Machine-learning estimates, not calculations

[ML-predicted r2SCAN+rVV10] Fm-3m LiH(100) on C2/m As2Te3(001): work of separation = 0.31 J/m²
[ML-predicted r2SCAN+rVV10] film of Pnma NiSi (001) on P-3m1 Ta2C (01-11): work of separation = 3.75 J/m²
[ML-predicted r2SCAN+rVV10] film of F-43m CdTe (100) on F-43m TbNiSb (100): work of separation = 1.36 J/m²
[ML-predicted r2SCAN+rVV10] Fm-3m CoSi2(110) on Pm-3m AuZn(111): work of separation = 2.26 J/m²
[ML-predicted r2SCAN+rVV10] P63/mmc Tb(10-11) on P63/mmc Be(0001): work of separation = 2.63 J/m²
[ML-predicted r2SCAN+rVV10] film of P6/mmm TiB2 (10-11) on P4_12_12 TeO2 (101) (remark: this method failed a lab check: work of separation): work of separation = 1.79 J/m²
[ML-predicted r2SCAN+rVV10] film of I4_1/amd Sn (110) on P6_3/mmc La (0001): work of separation = 2.39 J/m²
[ML-predicted r2SCAN+rVV10] film of Cmcm ScGe (010) on Pnma YScO3 (100) (remark: this method failed a lab check: work of separation): work of separation = 1.57 J/m²
[ML-predicted r2SCAN+rVV10] Au (001)/Nb2C (01−11) (anti-CdI2 type) (remark: this method has passed no lab check, and failed one on pairs that react): work of separation = 3.32 J/m²
[ML-predicted r2SCAN+rVV10] film of I4/mcm Fe2B (101) on R-3m RbDyS2 (10-11) (remark: this method failed a lab check: work of separation): work of separation = 1.09 J/m²
[ML-predicted r2SCAN+rVV10] film of Fm-3m Pt (100) on Fm-3m Ir (111): work of separation = 4.69 J/m²
[ML-predicted r2SCAN+rVV10] film of Fd-3m ZrMo2 (110) on Pa-3 SrN2O6 (110) (remark: this method failed a lab check: work of separation): work of separation = 2.97 J/m²
[ML-predicted r2SCAN+rVV10] Bi (0001)/Ru-terminated RuSi (111) (caesium chloride type) (remark: this method has passed no lab check, and failed one on pairs that react): work of separation = 1.89 J/m²
[ML-predicted r2SCAN+rVV10] film of P4/mmm TiAl (001) on R-3m Y2C (0001): work of separation = 2.79 J/m²
[ML-predicted r2SCAN+rVV10] film of Im-3m W (111) on Cmcm CaAg (001): work of separation = 2.39 J/m²
[ML-predicted r2SCAN+rVV10] film of R-3m ScAlCO (01-12) on Immm Na2PtO2 (011): work of separation = 1.24 J/m²